Estimated by a model fitted to DFT

At the estimated HSE06 level, Ca replacing Hf complexed with Re replacing Hf (CaHf–ReHf) in polar orthorhombic hafnium oxide [Pca2_1, orthorhombic] shows a pairing energy (energy cost of separating the pair) for (Ca_Hf–Re_Hf)× from Ca_Hf′′ + Re_Hf•• of 0.93 eV.